Output of a DFT surrogate for known or invented materials (not calculations)

compound; space group; system; functional; remark; result
Fr2Ca2GeBr8; R3; -; ML-r²SCAN+rVV10; -; estimated band gap 3.85 eV
ErScS3; Pnma; (010) surface; ML-r2SCAN; -; surface energy 0.82 J/m2
amorphous SiO2/HfO2 gate stack with 75% Sn–25% Th oxide dipole layer; -; -; ML-r2SCAN; "a learned potential made the glass; this method failed a lab check; the HfO2 is largely crystalline"; threshold shift -0.100 V
Y2ZrGeTe6; C2; -; ML-r²SCAN+rVV10; -; mean electron effective mass 0.57 m_e
Si0.03125Ge0.96875/Si0.53125Ge0.46875 grown on Si0.84375Ge0.15625(001); -; -; ML-HSE06 + SOC; this method failed a lab check; hole barrier from the first layer into the second 0.54 eV
C12H13ClO; Cc; -; ML-r2SCAN; -; electronic permittivity by r2SCAN 2.81
amorphous Ti60Y40 oxide; -; -; ML-r²SCAN with HSE06's shift; "a learned potential made the glass; this method failed a lab check"; estimated Tauc gap 4.30 eV
YCuS2; P-42_1m; -; ML-r2SCAN; -; formation energy -1.57 eV/atom
amorphous Zr56Fe29Ti15 oxide; -; -; ML-r²SCAN with HSE06's shift; "a learned potential made the glass; this method failed a lab check"; estimated Tauc gap 4.20 eV
Ba3Ga2Se6; C2/c; -; ML-r²SCAN+rVV10; -; hole mass 1.23 m_e
Sc5Sn3 on top of GaP(001); -; -; ML-r²SCAN with HSE06 band edges; this method failed a lab check; electron barrier 0.90 eV
Sr6Mn3SnBi2Mo3O24; Cm; -; ML-r²SCAN and HSE06; -; static dielectric constant 34.8
Pb(001) in contact with LiYF4(101); -; -; ML-r²SCAN+rVV10; this method failed a lab check; work of separation 0.24 J/m²
Sc3BeAlO7; P6_3; Si replacing Al (SiAl), in the growth that favours it most; ML-r²SCAN with HSE06 band edges; further charges may be stable; formation energy with Fermi level in mid gap -0.69 eV
amorphous Sb86La10B4 oxynitride with 50% N; -; -; ML-r²SCAN+rVV10; a learned potential made the glass; Young's modulus 58 GPa
Rb6SeF4; P4/mnc; (101) facet, from the bulk band edges; ML-HSE06; -; ionization energy 2.84 eV
SrIn9Zn4; P-4; -; ML-r2SCAN; -; phonon-limited resistivity at 300 K 34.0 μΩ cm
hexagonal TaS2(0001) on fcc Ac(111); -; -; ML-r²SCAN+rVV10; this method failed a lab check; work of separation 2.88 J/m²
CrSnRhICl7; P2_1; -; ML-r2SCAN; -; estimated band gap 1.12 eV
hexagonal Re(0001) on orthorhombic Cu3Ge(001); -; -; ML-r²SCAN+rVV10; this method failed a lab check; work of separation 3.67 J/m²
Mn2HTeBr; I4mm; -; ML-r²SCAN+rVV10; -; formation energy -0.51 eV/atom
YMg2Sn2; Cmcm; (111) surface; ML-r2SCAN; -; surface energy 0.77 J/m2
C13H11NS2; P-1; -; ML-HSE06; -; estimated band gap 3.05 eV
melt-quenched amorphous SrAlSiOx (Sr:Al:Si = 46:30:24); -; -; ML-HSE06; a learned potential made the glass; estimated gap with tail states 5.02 eV